Surrogate-model predictions

surrogate DFT-HSE06 predicts that Ag on Sn's site next to S on O's site in alpha-SnO [P4/nmm] has a pairing energy for Ag_Sn^+1 + S_O^0 -> (Ag_Sn–S_O)^+1 (> 0 is attractive) of 0.55 eV. ML-DFT-HSE06 gives Ca on the Zn site next to Si on the Zn site in InGaZnO4 (indium gallium zinc oxide) [P2/m, no. 10] (ordered alloy phase) a pairing energy for neutral pair from neutral constituents (> 0 is attractive) of 0.16 eV. ML-DFT-HSE06 predicts that Mn on the Zn site next to Sr on the Zn site in zinc-blende ZnSe [F-43m, no. 216] has a pairing energy for Fermi energy at the valence band edge (> 0 is attractive) of 0.19 eV. estimated DFT-HSE06 predicts that Ga on the Si site next to I on the C site in 4H-carborundum has a pairing energy for Ga_Si^-1 + I_C^+1 -> (Ga_Si–I_C)^0 (> 0 is attractive) of 1.12 eV. ML-DFT-HSE06 gives the Be interstitial next to the K interstitial in cubic diamond (carbon) a pairing energy for Be_i^0 + K_i^+1 -> (Be_i–K_i)^+1 (> 0 is attractive) of 0.67 eV. estimated DFT-HSE06 gives As on the Sb site next to a Ga-on-Sb antisite defect in zinc-blende gallium(III) antimonide [F-43m, no. 216] a pairing energy for As_Sb^0 + Ga_Sb^0 -> (As_Sb–Ga_Sb)^0 (> 0 is attractive) of 0.15 eV. surrogate DFT-HSE06 gives substitutional Se next to the Fe interstitial in c-elemental silicon a pairing energy for Se_Si^0 + Fe_i^0 -> (Se_Si–Fe_i)^0 (> 0 is attractive) of 0.57 eV. surrogate DFT-HSE06 predicts that Ag on the Zn site next to Cu on the Zn site in wurtzite zinc monoxide [P6_3mc, no. 186] has a pairing energy for Ag_Zn^-1 + Cu_Zn^0 -> (Ag_Zn–Cu_Zn)^-1 (> 0 is attractive) of 0.19 eV. ML-DFT-HSE06 gives Fe on the La site next to N on the O site in hexagonal lanthanum sesquioxide [P-3m1, no. 164] a pairing energy for Fe_La^-2 + N_O^-1 -> (Fe_La–N_O)^-3 (> 0 is attractive) of 0.09 eV. ML-DFT-HSE06 predicts that N on O's site next to P on Ce's site in ceria (CeO2) [Fm-3m] has a pairing energy for N_O^+4 + P_Ce^+1 -> (N_O–P_Ce)^+5 (> 0 is attractive) of 1.3 eV. estimated DFT-HSE06 predicts that Mg on the Y site next to W on the Y site in cubic yttrium sesquioxide [Ia-3, no. 206] has a pairing energy for Mg_Y^-1 + W_Y^+1 -> (Mg_Y–W_Y)^0 (> 0 is attractive) of 0.46 eV. ML-estimated DFT-HSE06 gives Cl on the O site next to Mg on the Ge site in alpha-quartz germanium(IV) oxide a pairing energy for neutral pair from neutral constituents (> 0 is attractive) of 4.68 eV. ML-predicted DFT-HSE06 predicts that C on the O site next to the N interstitial in HfZrO4 (hafnium zirconate) [Pc, no. 7] (ordered alloy phase) has a pairing energy for C_O^+6 + N_i^+1 -> (C_O–N_i)^+7 (> 0 is attractive) of 0.07 eV. estimated DFT-HSE06 gives Nb on In's site next to W on In's site in bixbyite In2O3 [Ia-3] a pairing energy for Nb_In^+2 + W_In^+3 -> (Nb_In–W_In)^+5 (> 0 is attractive) of -1.68 eV. surrogate DFT-HSE06 gives an O vacancy next to the Li interstitial in monoclinic hafnium(IV) oxide [P2_1/c, no. 14] a pairing energy for V_O^+2 + Li_i^+1 -> (V_O–Li_i)^+3 (> 0 is attractive) of -0.17 eV. ML-estimated DFT-HSE06 predicts that Cl on the O site next to Cl on the O site in cuprite red copper oxide has a pairing energy for neutral pair from neutral constituents (> 0 is attractive) of 0.67 eV. ML-DFT-HSE06 gives the K interstitial next to the K interstitial in quartz (silicon(IV) oxide) [P3_221, no. 154] a pairing energy for K_i^-1 + K_i^+1 -> (K_i–K_i)^0 (> 0 is attractive) of 2.11 eV. ML-predicted DFT-HSE06 gives Ga on O's site next to Sn on Ti's site in anatase TiO2 [I41/amd] a pairing energy for Ga_O^+5 + Sn_Ti^0 -> (Ga_O–Sn_Ti)^+5 (> 0 is attractive) of 0.15 eV. ML-predicted DFT-HSE06 predicts that Fe on Ti's site next to Fe on Ti's site in tetragonal SrTiO3 [I4/mcm] has a pairing energy for Fermi energy at the conduction band edge (> 0 is attractive) of -0.29 eV. ML-estimated DFT-HSE06 predicts that Fe on the Al site next to the N interstitial in sapphire (aluminum(III) oxide) has a pairing energy for Fe_Al^0 + N_i^0 -> (Fe_Al–N_i)^0 (> 0 is attractive) of 0.78 eV. ML-estimated DFT-HSE06 predicts that Br on the Te site next to Ga on the Cd site in zinc-blende cadmium(II) telluride [F-43m, no. 216] has a pairing energy for Br_Te^+1 + Ga_Cd^+1 -> (Br_Te–Ga_Cd)^+2 (> 0 is attractive) of -0.32 eV. surrogate DFT-HSE06 gives B on the Al site next to C on the La site in rhombohedral perovskite lanthanum aluminium oxide a pairing energy for Fermi energy at the valence band edge (> 0 is attractive) of 0.28 eV. ML-predicted DFT-HSE06 predicts that Li on the Sc site next to the Li interstitial in bixbyite scandium sesquioxide has a pairing energy for Li_Sc^+1 + Li_i^+1 -> (Li_Sc–Li_i)^+2 (> 0 is attractive) of 0.37 eV. ML-DFT-HSE06 predicts that Mg on the Sn site next to the Na interstitial in rutile tin(IV) oxide has a pairing energy for Mg_Sn^-2 + Na_i^+1 -> (Mg_Sn–Na_i)^-1 (> 0 is attractive) of 1.34 eV.